ML-HSE06+SOC gives the junction between AlSb and Ga$_{0.125}$In$_{0.875}$P, (001) orientation, at the in-plane lattice constant of ZnSe$_{0.1875}$Te$_{0.8125}$ (remark: this method failed a lab check) an E$_v$(AlSb) - E$_v$(In$_{0.875}$Ga$_{0.125}$P) of 0.7 eV.
ML-HSE06+SOC gives the junction between GaP$_{0.375}$As$_{0.625}$ and AlAs$_{0.8125}$P$_{0.125}$Sb$_{0.0625}$, (001) orientation, at the in-plane lattice constant of GaAs (remark: this method failed a lab check) an E$_v$(GaAs$_{0.625}$P$_{0.375}$) - E$_v$(AlAs$_{0.8125}$P$_{0.125}$Sb$_{0.0625}$) of 0.4 eV.
ML-HSE06+SOC gives the junction between AlSb$_{0.3125}$As$_{0.6875}$ and In$_{0.125}$Al$_{0.625}$Ga$_{0.25}$As$_{0.5}$Sb$_{0.5}$, (001) orientation, at the in-plane lattice constant of In$_{0.75}$Al$_{0.25}$As (remark: this method failed a lab check) an E$_v$(AlAs$_{0.6875}$Sb$_{0.3125}$) - E$_v$(In$_{0.125}$Al$_{0.625}$Ga$_{0.25}$As$_{0.5}$Sb$_{0.5}$) of -0.2 eV.
ML-HSE06+SOC predicts that InAs0.875P0.125/Al0.25Ga0.75As0.25P0.75 on GaAs(001) (remark: this method failed a lab check) has an E$_v$(InAs$_{0.875}$P$_{0.125}$) - E$_v$(Al$_{0.25}$Ga$_{0.75}$As$_{0.25}$P$_{0.75}$) of 0.6 eV.
ML-HSE06+SOC predicts that the junction between In$_{0.875}$Ga$_{0.125}$As$_{0.8125}$P$_{0.1875}$ and In$_{0.75}$Ga$_{0.25}$As$_{0.3125}$P$_{0.6875}$, (001) orientation, at the in-plane lattice constant of GaSb (remark: this method failed a lab check) has an E$_v$(In$_{0.875}$Ga$_{0.125}$As$_{0.8125}$P$_{0.1875}$) - E$_v$(In$_{0.75}$Ga$_{0.25}$As$_{0.3125}$P$_{0.6875}$) of 0.0 eV.
ML-HSE06+SOC gives the junction between In$_{0.3125}$Ga$_{0.6875}$As$_{0.75}$P$_{0.25}$ and Ga$_{0.3125}$In$_{0.6875}$P, (001) orientation, at the in-plane lattice constant of GaAs (remark: this method failed a lab check) an E$_v$(In$_{0.3125}$Ga$_{0.6875}$As$_{0.75}$P$_{0.25}$) - E$_v$(In$_{0.6875}$Ga$_{0.3125}$P) of 0.4 eV.
ML-HSE06+SOC gives the junction between AlSb$_{0.1875}$As$_{0.8125}$ and Al$_{0.25}$Ga$_{0.75}$As$_{0.625}$Sb$_{0.375}$, (001) orientation, at the in-plane lattice constant of InP (remark: this method failed a lab check) an E$_v$(AlAs$_{0.8125}$Sb$_{0.1875}$) - E$_v$(Al$_{0.25}$Ga$_{0.75}$As$_{0.625}$Sb$_{0.375}$) of -0.5 eV.
ML-HSE06+SOC gives the junction between Ga$_{0.0625}$In$_{0.9375}$As and Ga$_{0.5}$Al$_{0.5}$Sb, (001) orientation, at the in-plane lattice constant of In$_{0.1875}$Al$_{0.8125}$As (remark: this method failed a lab check) an E$_v$(In$_{0.9375}$Ga$_{0.0625}$As) - E$_v$(Al$_{0.5}$Ga$_{0.5}$Sb) of -0.6 eV.
ML-HSE06+SOC predicts that the junction between In$_{0.5}$Al$_{0.25}$Ga$_{0.25}$As and ZnSe, (001) orientation, at the in-plane lattice constant of InP (remark: this method failed a lab check) has an E$_v$(In$_{0.5}$Al$_{0.25}$Ga$_{0.25}$As) - E$_v$(ZnSe) of 0.6 eV.
ML-HSE06+SOC predicts that the junction between Hg$_{0.5}$Mg$_{0.5}$S$_{0.5}$Te$_{0.5}$ and ZnTe, (001) orientation, at the in-plane lattice constant of GaSb (remark: this method failed a lab check) has an E$_v$(Hg$_{0.5}$Mg$_{0.5}$S$_{0.5}$Te$_{0.5}$) - E$_v$(ZnTe) of -0.5 eV.
ML-HSE06+SOC predicts that the junction between AlAs and Ga$_{0.125}$In$_{0.875}$P, (001) orientation, at the in-plane lattice constant of InP (remark: this method failed a lab check) has an E$_v$(AlAs) - E$_v$(In$_{0.875}$Ga$_{0.125}$P) of 0.0 eV.
ML-HSE06+SOC predicts that the junction between In$_{0.375}$Ga$_{0.625}$As$_{0.375}$Sb$_{0.625}$ and In$_{0.1875}$Al$_{0.6875}$Ga$_{0.125}$As, (001) orientation, at the in-plane lattice constant of InP (remark: this method failed a lab check) has an E$_v$(In$_{0.375}$Ga$_{0.625}$As$_{0.375}$Sb$_{0.625}$) - E$_v$(In$_{0.1875}$Al$_{0.6875}$Ga$_{0.125}$As) of 0.9 eV.